## amorphous Si51B41Zr8 oxynitride with 17% N
ML-r²SCAN results
remark: a learned potential made the glass
static relative permittivity: 4.97

## amorphous Si37.8B4.2O9.9N48.1
ML-r²SCAN results
remark: a learned potential made the glass
static relative permittivity: 7.6

## amorphous Ga21.4Sn8.8In8O61.8
ML-r²SCAN results
remark: a learned potential made the glass
static relative permittivity: 13.4

## amorphous Hf23.3Y5.2W4.3O67.2
ML-r²SCAN results
remark: a learned potential made the glass
static relative permittivity: 18.0